Estimates for ideal, clean interfaces

compound  method  remark  interfacial work of separation [J m⁻²]
Fm-3m Pd(100) on Pm-3m TiRe(100)  ML-predicted r2SCAN+rVV10  -  5
RuO2(100) covered by ZrN(100)  ML-predicted r2SCAN+rVV10  -  3.1
Pd3P2S8(0001) covered by Li2Te(111)  ML-predicted r2SCAN+rVV10  -  0.2
NdS(100) covered by HfTe2(0001)  ML-predicted r2SCAN+rVV10  -  0.7
MoO3(100) covered by TiW(111) [bcc (111)]  ML-predicted r2SCAN+rVV10  this method failed a lab check: work of separation  4.7
cubic CuI(110) covered by BaF2(110)  ML-predicted r2SCAN+rVV10  -  0.4
ScSb(100) covered by Ni3Se2(10-11)  ML-predicted r2SCAN+rVV10  -  1.4
tetragonal GeO2(101) covered by Ho2O2Se(0001)  ML-predicted r2SCAN+rVV10  -  1.5
HfB2(10-11) covered by Zr3AlN(021)  ML-predicted r2SCAN+rVV10  -  4
TiSi2(010) [Cmcm] covered by ZrTe(10-10)  ML-predicted r2SCAN+rVV10  -  1.4
ThTe(100) covered by Mo3Al2C(110)  ML-predicted r2SCAN+rVV10  -  4.1
TiN(100) covered by AlB2(0001)  ML-predicted r2SCAN+rVV10  -  1.9
InSe(0001) [P-6m2] covered by Te2O5(100)  ML-predicted r2SCAN+rVV10  -  0.3
Li(110) on InTaO4(−111)  ML-predicted r2SCAN+rVV10  this method failed a lab check: a work of adhesion's change between two substrates  2.5
CaAg(010) covered by Cu(110)  ML-predicted r2SCAN+rVV10  -  2.1
Cs2P3(111) covered by CaO(100)  ML-predicted r2SCAN+rVV10  -  0.3
cubic C(111) covered by LiZn(111)  ML-predicted r2SCAN+rVV10  this method failed a lab check: work of separation  3
Cmcm Pd3Te2(010) on Cmcm LaRh(010)  ML-predicted r2SCAN+rVV10  -  2.2
SrSn2As2(0001) covered by Ru(10-10)  ML-predicted r2SCAN+rVV10  -  2.4
P63/mmc La(0001) on Pm-3m HoMg(110)  ML-predicted r2SCAN+rVV10  -  1.8
P63/mcm Y5Si3(10-10) on P-3m1 SrZn2As2(10-11)  ML-predicted r2SCAN+rVV10  this method failed a lab check: work of separation  1.7
CuZn(110) on BaO-ended BaSnO3(001) (cubic perovskite structure)  ML-predicted r2SCAN+rVV10  this method failed a lab check: a work of adhesion's change between two substrates  0.8
ThOS(001) covered by GaAs(111)B  ML-predicted r2SCAN+rVV10  -  0.5
CaMg2As2(0001) covered by CuMnAs(100)  ML-predicted r2SCAN+rVV10  this method failed a lab check: work of separation  1.2
BaHBr(001) covered by CoSi(100)  ML-predicted r2SCAN+rVV10  this method failed a lab check: work of separation  0.7
P-31m Ta2N(10-10) on P-3m1 Ta2C(10-10)  ML-predicted r2SCAN+rVV10  -  5
Re(0001) covered by Hf3AlN(001)  ML-predicted r2SCAN+rVV10  -  4.2
HfN(100) covered by Mo5Si3(100)  ML-predicted r2SCAN+rVV10  -  3.1
I41/a SrAu2O4(100) on P-3m1 CaMg2N2(0001)  ML-predicted r2SCAN+rVV10  -  2.1
ZnF2(100) covered by MoSi2(001)  ML-predicted r2SCAN+rVV10  this method failed a lab check: work of separation  1.7
PaIr3(100) covered by IrO2(110)  ML-predicted r2SCAN+rVV10  -  3.8
Ni(100) covered by YCo5(10-10)  ML-predicted r2SCAN+rVV10  -  3.8